Surrogate-model predictions

film of body-centered cubic Nb(110) on orthorhombic SrSn(001) / ML-estimated r²SCAN+rVV10 / work of interfacial separation: 1.8 J m⁻²
film of orthorhombic CaZrO$_3$(010) on tetragonal Sr$_3$Ti$_2$O$_7$(001) / ML-estimated r²SCAN+rVV10 / work of interfacial separation: 2.5 J m⁻²
Fm-3m Au(110) on Fd-3m Mg2GeO4(111) / ML-estimated r²SCAN+rVV10 (remark: this method failed a lab check: work of separation) / work of interfacial separation: 1.5 J m⁻²
film of inverse perovskite Ti$_3$AlN(110) on C49 HfGe$_2$(010) / ML-estimated r²SCAN+rVV10 / work of interfacial separation: 3.8 J m⁻²
Pmn21 Cu2HgSiS4(010) on Pmn21 Ag3PS4(010) / ML-estimated r²SCAN+rVV10 / work of interfacial separation: 0.7 J m⁻²
film of cubic YB$_6$(111) on tetragonal MnGa(001) / ML-estimated r²SCAN+rVV10 / work of interfacial separation: 2.8 J m⁻²
film of B1 CdO(100) on tetragonal RbAlF$_4$(001) / ML-estimated r²SCAN+rVV10 / work of interfacial separation: 0.2 J m⁻²
film of cubic AgBr(100) on cubic ZnSe(110) / ML-estimated r²SCAN+rVV10 / work of interfacial separation: 0.4 J m⁻²
P2/c InNbO4(010) on Fd-3m C(100) / ML-estimated r²SCAN+rVV10 / work of interfacial separation: 2.4 J m⁻²
F-43m BeSe(110) on P4/mmm K2PdCl4(100) / ML-estimated r²SCAN+rVV10 / work of interfacial separation: 0.1 J m⁻²
film of orthorhombic Cr$_3$C$_2$(001) on tetragonal NbTe$_4$(110) / ML-estimated r²SCAN+rVV10 / work of interfacial separation: 2.2 J m⁻²
film of orthorhombic Ru$_5$Si$_3$(110) on rutile-type IrO$_2$(100) / ML-estimated r²SCAN+rVV10 / work of interfacial separation: 3.2 J m⁻²
film of hexagonal close-packed Lu(10-11) on face-centered cubic Pt(100) / ML-estimated r²SCAN+rVV10 / work of interfacial separation: 6 J m⁻²
film of normal spinel MgIn$_2$S$_4$(100) on cubic Cs$_2$PbCl$_6$(100) / ML-estimated r²SCAN+rVV10 / work of interfacial separation: 0.2 J m⁻²
film of NaCl-type ThP(100) on cubic Ba$_3$SnO(100) / ML-estimated r²SCAN+rVV10 / work of interfacial separation: 1 J m⁻²
film of ε-Ni$_3$N(10-11) on cubic Ca(111) / ML-estimated r²SCAN+rVV10 / work of interfacial separation: 2.8 J m⁻²
film of rhombohedral Bi(0001) on monoclinic As$_2$Te$_3$(001) / ML-estimated r²SCAN+rVV10 (remark: this method failed a lab check: work of separation) / work of interfacial separation: 0.4 J m⁻²
film of cubic RuSe$_2$(100) on orthorhombic Zn$_2$SnO$_4$(001) [spinel (100)] / ML-estimated r²SCAN+rVV10 / work of interfacial separation: 0.9 J m⁻²
I4/mcm Cr5B3(101) on P63/mmc Ta4AlC3(0001) / ML-estimated r²SCAN+rVV10 / work of interfacial separation: 5.6 J m⁻²
R3m GeTe(11-20) on Pa-3 PtAs2(110) / ML-estimated r²SCAN+rVV10 / work of interfacial separation: 1.3 J m⁻²
film of body-centered cubic Nb(110) on body-centered cubic Mo(100) / ML-estimated r²SCAN+rVV10 / work of interfacial separation: 4.8 J m⁻²
P-31m Ta2N(11-2-1) on Pm-3m TmAu(100) / ML-estimated r²SCAN+rVV10 / work of interfacial separation: 3.2 J m⁻²